# Surrogate-model predictions for real and hypothetical materials

With ML-r2SCAN and r2SCAN+rVV10, we obtain for monoclinic Zn(BF$_4$)$_2$ (No. 15) a high-frequency dielectric constant of 1.88.
Calculations on hexagonal La$_3$CrWO$_6$Se$_3$ (No. 176) with ML-r2SCAN and HSE06 yield a high-frequency dielectric constant of 6.31.
With ML-HSE06, we obtain for BePtBr6 (R-3) a high-frequency dielectric constant of 4.80.
With ML-r2SCAN, we obtain for cubic Na$_2$ZrS$_3$ (No. 216) an ion-clamped dielectric constant (r²SCAN) of 5.05.
With ML-HSE06, we obtain for orthorhombic Sr$_3$Ti$_2$Mn$_2$Be$_3$O$_{14}$ (No. 63) a high-frequency dielectric constant of 4.72.
Calculations on cubic Mg$_4$As$_2$S (No. 227) with ML-HSEsol yield a high-frequency dielectric constant of 6.01.
With ML-r2SCAN and r2SCAN+rVV10, we obtain for Fr2AtICl8 (C2/c) a high-frequency dielectric constant of 3.82.
With ML-r2SCAN+U and HSE06, we obtain for orthorhombic CaZnSi$_2$Ni$_2$O$_8$ (No. 63) a high-frequency dielectric constant of 3.29.
Calculations on orthorhombic Ni$_3$Te$_3$Se$_4$S$_8$ (No. 62) with ML-HSE06, on the structure from r2SCAN+U yield a high-frequency dielectric constant (HSE06) of 9.2.
Calculations on cubic HgAlPTe (No. 215) with ML-r2SCAN yield an ion-clamped dielectric constant (r²SCAN) of 10.5.
Calculations on trigonal KSeO$_3$F (No. 164) with ML-HSE06 yield a high-frequency dielectric constant of 2.17.
Calculations on tetragonal GaTa$_3$N$_6$ (No. 129) with ML-r2SCANh yield a high-frequency dielectric constant of 9.7.
With ML-r2SCAN, we obtain for rhombohedral RbYO$_2$ (No. 166) a high-frequency dielectric constant of 3.44.
With ML-r2SCANh, we obtain for monoclinic LiMg$_2$Al$_2$PTe$_4$ (No. 5) a high-frequency dielectric constant of 5.63.
With ML-r2SCAN, we obtain for orthorhombic LaAl$_2$N$_3$ (No. 36) a high-frequency dielectric constant of 5.84.
Calculations on tetragonal MnAl$_2$SeS$_3$ (No. 115) with ML-HSE06 yield a high-frequency dielectric constant of 4.79.
Calculations on orthorhombic C$_3$H$_{10}$Mn$_2$N$_2$Te$_2$ (No. 36) with ML-HSE06 yield a high-frequency dielectric constant of 3.85.
With ML-r2SCAN, we obtain for triclinic Ca$_3$Ge$_2$B$_6$O$_{16}$ (No. 2) an ion-clamped dielectric constant (r²SCAN) of 2.98.
Calculations on Zr2TiGeO8 (I-42m) with ML-r2SCAN and HSE06 yield a high-frequency dielectric constant of 4.72.
With ML-r2SCAN, we obtain for hexagonal CuBeAlSi$_2$S$_7$ (No. 169) an ion-clamped dielectric constant (r²SCAN) of 5.46.
Calculations on rhombohedral Mn$_3$Fe$_5$O$_{12}$ (No. 148) with ML-r2SCAN+U and HSE06 yield a high-frequency dielectric constant of 6.05.
Calculations on cubic Ag$_2$Se (No. 224) with ML-r2SCAN yield a high-frequency dielectric constant of 5.98.
With ML-HSE06, we obtain for monoclinic NiCrF$_5$ (No. 15) a high-frequency dielectric constant of 2.46.
With ML-HSE06, we obtain for tetragonal K$_2$ReCl$_4$F$_2$ (No. 139) a high-frequency dielectric constant of 2.68.